Predictions of a model fitted to DFT

According to ML-r2SCAN, Hf6RuFe in I4/mmm has a cohesive energy of 6.38 eV/atom.